Learned estimates of DFT results for real and hypothetical materials.

CuGdO2 (R-3m, #166) was studied in ML-r2SCAN, where its vibrational contribution to the free energy at 100 K equals 48.9 meV/atom. The point defect Te(O) in Hg4TeO3 (P-43m, #215) (at the allowed chemical potentials that minimize its formation energy) was studied in ML-r²SCAN+rVV10 with HSE06 band edges (remark: further charges may be stable), where its formation energy at the VBM for charge state +2 equals 1.16 eV.